# Machine-learning estimates for materials that may not exist

Cs₂PdS₂ in Immm
functional: ML-r2SCAN+rVV10
effective mass of holes in the c direction: 6.2 m0

HgP₄Te₂Zn in I4̄
functional: ML-r2SCAN+rVV10
effective mass of holes in the c direction: 0.53 m0

O₂Pu₂Te in P3̄m1
functional: ML-r2SCAN
effective mass of holes in the c direction: 6.8 m0

plutonium(III) oxysulfide in P3̄m1
functional: ML-r2SCAN
effective mass of holes in the c direction: 11.4 m0

Mg11Mo12O48 in C2/m
functional: ML-r2SCAN+U
effective mass of holes in the c direction: 14.7 m0

Bi₂InLiRb₂ in Ibam
functional: ML-r2SCAN+rVV10
effective mass of holes in the c direction: 0.52 m0

TeS in P212121
functional: ML-r2SCAN+rVV10
effective mass of holes in the c direction: 1.33 m0

LuY2O2Se2Br in I4mm
functional: ML-r2SCAN
effective mass of holes in the c direction: 4.2 m0

AlF₆KMg in Imma
functional: ML-r2SCAN
effective mass of holes in the c direction: 16.8 m0

B₁₁BrH₉N₄S in Pc
functional: ML-r2SCAN+rVV10
effective mass of holes in the c direction: 5.3 m0

AgO₄RbSc₂ in Pm
functional: ML-r2SCAN
effective mass of holes in the c direction: 3.2 m0

MgN₈WZn₂Zr₃ in Pmn2₁
functional: ML-r2SCAN
effective mass of holes in the c direction: 2.14 m0

C₇H₈O₂Cr in P2₁/c
functional: ML-r2SCAN+rVV10
effective mass of holes in the c direction: 14.8 m0

Li8CePu3U4N16 in P2/m
functional: ML-r2SCAN
effective mass of holes in the c direction: 3.2 m0

P₂PtSe₆ in R3
functional: ML-r2SCAN+rVV10
effective mass of holes in the c direction: 2.35 m0

Al₂BaBr₄ in Pbam
functional: ML-r2SCAN+rVV10
effective mass of holes in the c direction: 0.73 m0